Estimated by a model fitted to DFT

## tetragonal strontium titanate, Zr_Sr-Ge_Ti
surrogate HSE06 results
complex binding energy for Ge_Ti^× + Zr_Sr^× → (Ge_Ti-Zr_Sr)^× (positive means attraction): -0.09 eV